Estimated by a model fitted to DFT

ML-estimated r2SCAN+rVV10 gives hexagonal Ru7B3(11-20) grown on orthorhombic Pd3S(001) a work of separation (WoS) of 3.7 J m⁻².
ML-estimated r2SCAN+rVV10 predicts that tetragonal NbAs(001) grown on hexagonal Dy(0001) has a work of separation (WoS) of 3.44 J m⁻².
ML-estimated r2SCAN+rVV10 gives rhombohedral Ga2O3(10-11) grown on trigonal BaMg2As2(0001) a work of separation (WoS) of 1.68 J m⁻².
ML-estimated r2SCAN+rVV10 gives P63/mmc Ti2AlN(10-10) on Fm-3m KBr(100) (remark: this method failed a lab check: work of separation) a work of separation (WoS) of 0.3 J m⁻².
ML-estimated r2SCAN+rVV10 predicts that tetragonal Hf2Ge(112) grown on rhombohedral Ca2Pt3O8(0001) (remark: this method failed a lab check: work of separation) has a work of separation (WoS) of 4.12 J m⁻².
ML-estimated r2SCAN+rVV10 predicts that 2H delafossite AgAlO2(10-10) grown on ReO3-type ScF3(110) has a work of separation (WoS) of 0.68 J m⁻².
ML-estimated r2SCAN+rVV10 gives Fm-3m ScSe(100) on P-31m Ta2N(0001) a work of separation (WoS) of 2.43 J m⁻².
ML-estimated r2SCAN+rVV10 gives rhombohedral Ni3S2(10-11) grown on chalcopyrite MgGeP2(001) (remark: this method failed a lab check: work of separation) a work of separation (WoS) of 1.51 J m⁻².
ML-estimated r2SCAN+rVV10 predicts that hexagonal TiB2(10-12) grown on cubic LaCd(100) has a work of separation (WoS) of 2.99 J m⁻².
ML-estimated r2SCAN+rVV10 gives cubic Ir(110) grown on tetragonal ZnGa2Se4(001) (remark: this method failed a lab check: work of separation) a work of separation (WoS) of 2.84 J m⁻².
ML-estimated r2SCAN+rVV10 predicts that I4/mmm La2O2Te(101) on R-3c CaCO3(10-14) has a work of separation (WoS) of 0.73 J m⁻².
ML-estimated r2SCAN+rVV10 predicts that rhombohedral Bi2Te3(0001) grown on orthorhombic CsS(010) has a work of separation (WoS) of 0.24 J m⁻².
ML-estimated r2SCAN+rVV10 gives CrB-type NiB(010) grown on rhombohedral KTbS2(0001) (remark: this method failed a lab check: work of separation) a work of separation (WoS) of 0.34 J m⁻².
ML-estimated r2SCAN+rVV10 gives hexagonal PtSb(10-10) grown on tetragonal SrMoO4(001) (remark: this method failed a lab check: work of separation) a work of separation (WoS) of 0.28 J m⁻².
ML-estimated r2SCAN+rVV10 gives tetragonal Ba3TiS5(001) grown on orthorhombic SrZrO3(010) a work of separation (WoS) of 0.99 J m⁻².
ML-estimated r2SCAN+rVV10 predicts that hexagonal C(0001) grown on zircon-type TbAsO4(100) (remark: this method failed a lab check: work of separation) has a work of separation (WoS) of 0.32 J m⁻².
ML-estimated r2SCAN+rVV10 predicts that I4/mcm W2B(211) on P-6m2 WN(10-10) has a work of separation (WoS) of 2.96 J m⁻².
ML-estimated r2SCAN+rVV10 gives cubic BaNbO3(111) grown on rhombohedral MoB2(10-14) a work of separation (WoS) of 2.36 J m⁻².
ML-estimated r2SCAN+rVV10 predicts that H-phase Ti2AlN(0001) grown on tetragonal Pt3Ge(101) has a work of separation (WoS) of 5.14 J m⁻².
ML-estimated r2SCAN+rVV10 gives orthorhombic CoB(001) grown on rhombohedral Bi(0001) a work of separation (WoS) of 1.6 J m⁻².
ML-estimated r2SCAN+rVV10 gives Cmce CoGe2(110) on F-43m NbFeSb(110) (remark: this method failed a lab check: work of separation) a work of separation (WoS) of 2.99 J m⁻².
ML-estimated r2SCAN+rVV10 predicts that FeSi-type PdGa(100) grown on tetragonal MoB(001) has a work of separation (WoS) of 3 J m⁻².
ML-estimated r2SCAN+rVV10 predicts that monoclinic ZrSe3(001) grown on rhombohedral Bi2Te2S(0001) has a work of separation (WoS) of 0.31 J m⁻².
ML-estimated r2SCAN+rVV10 gives delafossite PtCoO2(01-12) grown on hexagonal AlN(0001)B (remark: this method failed a lab check: work of separation) a work of separation (WoS) of 2.23 J m⁻².